| Formula | Space group | Functional | Phonon-limited resistivity at 300 K [μΩ cm] |
|---|---|---|---|
| cubic Pt3Sc | Pm-3m, #221 | ML-PBEsol+SOC | 16.2 |
| hexagonal ZnSr2GeSi2 | P63/mmc, #194 | ML-DFT-r2SCAN | 55 |
| tetragonal IrSrSi | P4/nmm, #129 | ML-DFT-r2SCAN | 24.9 |
| orthorhombic ReCrB2 | Pbcn, #60 | ML-DFT-r2SCAN | 58 |
| hexagonal TlLa2B2 | P-6m2, #187 | ML-DFT-PBEsol | 71 |
| orthorhombic FeMn3N | Cmmm, #65 | ML-DFT-r2SCAN | 73 |
| Ba2AgIrO6 | Fm-3m | ML-DFT-PBEsol | 113 |
| orthorhombic V5Ge4 | Cmce, #64 | ML-DFT-r2SCAN | 110 |
| Ti3Ga | P63/mmc | ML-DFT-r2SCAN | 55 |
| cubic AgTaNi2 | Fm-3m, #225 | ML-DFT-r2SCAN | 26.4 |
| monoclinic Pu2Sc2Sb3 | C2/m, #12 | ML-DFT-r2SCAN | 123 |
| ZrTe3 | P21/m | ML-PBEsol+SOC | 51 |
| tetragonal PdMo2 | I4/mcm, #140 | ML-DFT-r2SCAN | 33.8 |
| tetragonal Sn4As3S | I-42m, #121 | ML-DFT-r2SCAN | 35.5 |
| CaAg | Pm-3m | ML-DFT-r2SCAN | 8.7 |
| Fe4Ge | I4/m | ML-DFT-PBEsol | 16.3 |
| Nb3S8O3 | C222 | ML-DFT-r2SCAN | 73 |
| cubic Ga3Ge12B4N2 | Fm-3m, #225 | ML-DFT-r2SCAN | 75 |
| CaAlGe | P63/mmc | ML-DFT-r2SCAN | 74 |
| trigonal Y2NaS3 | P-3m1, #164 | ML-DFT-r2SCAN | 53 |
| LiY3Ga10MoRu | Pnma | ML-DFT-r2SCAN | 65 |
| orthorhombic SrAs6 | Cmcm, #63 | ML-DFT-r2SCAN | 59 |
| tetragonal CrNi2Ca | P-42m, #111 | ML-DFT-r2SCAN | 43.1 |
| cubic CrW3 | Fm-3m, #225 | ML-DFT-r2SCAN | 8.7 |